formula  symmetry  system  functional  remark  result
interface between Ba<sub>0.6</sub>Si<sub>0.4</sub>O<sub>1.2</sub>N<sub>0.13</sub> and 4H-SiC  -  -  ML-r2SCAN with hybrid band edges  a learned potential made the glass; this method failed a lab check  electron barrier 0.93 eV
Cr (110)/monolayer BiOCl contact  -  -  ML-r2SCAN+rVV10 with HSE06 band edges  this method failed a lab check  electron barrier -0.29 eV
trigonal BiTiSbO<sub>6</sub>  #163  -  ML-HSE06  -  estimated band gap 2.95 eV
monoclinic strontium vanadium fluoride (SrV<sub>2</sub>F<sub>12</sub>)  #5  -  ML-r2SCAN and r2SCAN+rVV10  -  static permittivity 5.75
RaAl2Te4  Cccm  -  ML-r2SCAN+rVV10  -  hole mass 0.74 m_e
cubic indium molybdenum fluoride (InMoF<sub>6</sub>)  #225  -  ML-r2SCAN+U  -  energy of formation -2.81 eV per atom
monoclinic NaCu<sub>3</sub>HfSnO<sub>6</sub>  #5  single Hf ↔ Cu site swap, charge: 0  ML-r2SCAN  -  energy to exchange two nearby atoms 3.64 eV
GaN  F-43m  Ga on N's site, in the growth that favours it most  ML-r2SCAN with HSE06 band edges  further charges may be stable  formation energy with Fermi level in mid gap 6.15 eV
Ni (111)/monolayer α-In<sub>2</sub>Se<sub>3</sub> (tetrahedral In down) contact  -  -  ML-r2SCAN+rVV10  -  unrelaxed work of separation 1.28 J/m²
tetragonal Ti<sub>3</sub>Al<sub>28</sub>Pd<sub>8</sub>Ru<sub>21</sub>Au<sub>4</sub>(001)  #105  -  ML-r2SCAN  -  work function 4.93 eV
β-bismuth orthoarsenate(110)  -  from the bulk band edges  ML-r2SCAN  -  ionization potential 7.50 eV
trigonal Sc<sub>7</sub>Zn<sub>2</sub>Ga<sub>4</sub>Au<sub>4</sub> intermetallic  #156  -  ML-r2SCAN  -  bulk modulus 99 GPa